Surrogate-model predictions

- P-6m2 WN(10-12) on Pnma HfSi(001): ML-r²SCAN+rVV10 work of separation 3.85 J m-2
- Cmcm Fe3Al2Si4(010) on Fm-3m Li2Se(111): ML-r²SCAN+rVV10 (remark: this method failed a lab check: work of separation) work of separation 0.93 J m-2
- Im-3m Cr(100) on P21/c As2Se3(010): ML-r²SCAN+rVV10 (remark: this method failed a lab check: work of separation) work of separation 2.56 J m-2
- P21/c Ba2TiO4(001) on Pmc21 AlGaN2(010) [wurtzite (10-10)]: ML-r²SCAN+rVV10 work of separation 1.06 J m-2
- I-4 ZnGa2Se4(100) on Pna2_1 CdP2(110): ML-r²SCAN+rVV10 work of separation 0.27 J m-2
- Im-3m Li(110) on R-3m CuInO2(11-20): ML-r²SCAN+rVV10 (remark: this method failed a lab check: work of separation) work of separation 2.35 J m-2
- P4_2/mnm IrO2(100) on R-3c InF3(01-12): ML-r²SCAN+rVV10 (remark: this method failed a lab check: work of separation) work of separation 1.56 J m-2
- Pbam Pb3O4(100) on F-43m SiGe(110): ML-r²SCAN+rVV10 work of separation 2.36 J m-2
- P63/mmc Zn(0001) on P213 PtAl(111): ML-r²SCAN+rVV10 work of separation 2.79 J m-2
- Fm-3m Pt(100) on F-43m CuBr(110): ML-r²SCAN+rVV10 (remark: this method failed a lab check: work of separation) work of separation 1.39 J m-2
- Fm-3m Ag(100) on I-42d ZnGeP2(100): ML-r²SCAN+rVV10 (remark: this method failed a lab check: work of separation) work of separation 1.24 J m-2
- F-43m NiMnSb(100) on R-3m Ti8C5(01-12): ML-r²SCAN+rVV10 work of separation 3.33 J m-2
- Fm-3m ScB12(111) on Pmc2_1 AlGaN2(010) [wurtzite (10-10)]: ML-r²SCAN+rVV10 (remark: this method failed a lab check: work of separation) work of separation 3 J m-2
- I4/mcm W5Si3(110) on P6_3/mmc Ti(10-10): ML-r²SCAN+rVV10 work of separation 4.78 J m-2
- Pm-3m TmAu(111) on Fm-3m GeTe(100): ML-r²SCAN+rVV10 (remark: this method failed a lab check: work of separation) work of separation 2.02 J m-2
- Ta(110)/ZrO2(110) (polar orthorhombic hafnia type): ML-r²SCAN+rVV10 (remark: this method failed a lab check: a work of adhesion's change between two substrates) work of separation 2.38 J m-2
- I4/mcm CoSn2(100) on P6_3/mmc Tb(0001): ML-r²SCAN+rVV10 work of separation 3.11 J m-2
- Pm-3m YAg(110) on Fd-3m C(100): ML-r²SCAN+rVV10 (remark: this method failed a lab check: work of separation) work of separation 3.05 J m-2
- P-6m2 WN(10-10) on Pm-3m LaPd3(100): ML-r²SCAN+rVV10 work of separation 2.56 J m-2
- Pm-3m AuZn(111) on P6_3/mmc Na3As(0001): ML-r²SCAN+rVV10 (remark: this method failed a lab check: work of separation) work of separation 1.47 J m-2
- Fm-3m TiN(100) on Fm-3m SnTe(100): ML-r²SCAN+rVV10 (remark: this method failed a lab check: work of separation) work of separation 0.71 J m-2
- Tl(0001)/aluminium diboride-type ScB2(10−11): ML-r²SCAN+rVV10 (remark: this method has passed no lab check, and failed one on pairs that react) work of separation 1.45 J m-2
- P2_12_12 Pd7Se4(010) on I-43m Pd16S7(110): ML-r²SCAN+rVV10 work of separation 2.17 J m-2
- R-3m CaCN2(01-12) on Pnna SnWO4(010): ML-r²SCAN+rVV10 work of separation 0.29 J m-2
- F-43m SiC(100) on P21/c NdSe2(100): ML-r²SCAN+rVV10 work of separation 2.42 J m-2
- Pm-3m HfRu(100) on Fm-3m CoSi2(110): ML-r²SCAN+rVV10 work of separation 4.67 J m-2
- Pm-3m ScPt3(110) on I4/mmm ZrAl3(101): ML-r²SCAN+rVV10 work of separation 4.76 J m-2
- R-3 ZnPtF6(01-12) on P6_3/mmc BaNiO3(10-10): ML-r²SCAN+rVV10 work of separation 0.92 J m-2
- Pnma PtGe(011) on Fm-3m Pb(100): ML-r²SCAN+rVV10 work of separation 1.26 J m-2
- Fdd2 Ag2O3(010) on Fd-3m Y2Ti2O7(110): ML-r²SCAN+rVV10 work of separation 1.54 J m-2
- Pnma BiCuS2(001) on I-4 ZnAl2Te4(100): ML-r²SCAN+rVV10 work of separation 0.2 J m-2
- I4/mcm Pt3Ge(101) on R-3m Ba3P2O8(0001): ML-r²SCAN+rVV10 (remark: this method failed a lab check: work of separation) work of separation 0.73 J m-2